Learned estimates of DFT results for possibly hypothetical materials

When the GaAs/HfO1.71N0.19 interface is calculated with ML-r²SCAN with hybrid band edges (remark: a learned potential made the glass; this method failed a lab check), the electron barrier is 1.8 eV.

When BaCu2GeSe4 (space group I222) is calculated with ML-r²SCAN+rVV10, the formation energy is -0.8 eV per atom.

We ran ML-r²SCAN+rVV10 on melt-quenched amorphous 33.3Ta2O5-41.3ZrO2-25.3HfO2 (mol%) (remark: a learned potential made the glass) and found that its Young's modulus is 114 GPa.

We ran ML-r²SCANh on Al2As3Ga (space group P3m1, No. 156) and found that its static dielectric constant is 11.